Estimated by a model fitted to DFT

compound	theory	work per unit area to separate the interface into two free surfaces [J m⁻²]
Cc Ga2Se3(010) on Fm-3m Mg2Ge(110)	estimated r2SCAN+rVV10	1